Estimated by a model fitted to DFT

{"compound": "hexagonal Ta3AlC2(0001) grown on α-MoB(001)", "method": "estimated r2SCAN+rVV10", "work of separation (WoS) [J/m²]": 5.8}
{"compound": "P63/mmc VP(10-10) on R-3m NaN3(11-20)", "method": "estimated r2SCAN+rVV10", "remark": "this method failed a lab check: work of separation", "work of separation (WoS) [J/m²]": 0.3}
{"compound": "Bi(0001) on Ni2Si(101) (Co2Si structure)", "method": "estimated r2SCAN+rVV10", "remark": "this method has passed no lab check, and failed one on pairs that react", "interfacial cleavage energy [J/m²]": 1.5}
{"compound": "Fm-3m PtSn2(111) on I41md TaP(103)", "method": "estimated r2SCAN+rVV10", "work of separation (WoS) [J/m²]": 1.2}
{"compound": "orthorhombic HfSi2(001) grown on tetragonal W2B(211)", "method": "estimated r2SCAN+rVV10", "work of separation (WoS) [J/m²]": 4.2}
{"compound": "β-PbF2(110) grown on orthorhombic Sr2SnS4(010)", "method": "estimated r2SCAN+rVV10", "work of separation (WoS) [J/m²]": 0.8}
{"compound": "cubic Mo3Ge(100) grown on cubic OsSi(100)", "method": "estimated r2SCAN+rVV10", "remark": "this method failed a lab check: work of separation", "work of separation (WoS) [J/m²]": 5.2}
{"compound": "bcc Li(100) grown on ferroelectric orthorhombic HfO2(100)", "method": "estimated r2SCAN+rVV10", "remark": "this method failed a lab check: work of separation", "work of separation (WoS) [J/m²]": 1.5}